Estimates, from a fitted model

For each compound: ML-estimated thermal conductivity λ [W/(cm K)]; ML-estimated Debye temperature θ_D [K]; ML-estimated incompressibility [GPa]
Na6LaSb2PSe12: 0.0055, 177, 22.7
Cs0.15Rb1.85S: 0.0105, 158, 18.6
ScSbIr [F-43m, no. 216]: 0.115, 263, 141
KMn2Br5: 0.0102, 144, 15.5
Cs3VSe4 [I-43m, no. 217]: 0.0058, 120, 15.6
H2Se: 0.0419, 166, 7.9
Sb2Te4O11: 0.0224, 263, 39.5
Be0.3Cd0.7Te: 0.0188, 187, 47.7
Ir2PbSe5: 0.0201, 195, 73
TmAuSb2: 0.180, 186, 79
Cd2Ge [Fm-3m, no. 225]: 0.176, 230, 59
La2Ti2S7 [Fd-3m, no. 227]: 0.0071, 320, 76
Eu0.96Yb0.04BO3: 0.063, 455, 136
MgS3: 0.0291, 340, 37.4
ZnSi0.75Sn0.25As2: 0.054, 331, 73
Sr4DyB3O10: 0.0150, 408, 81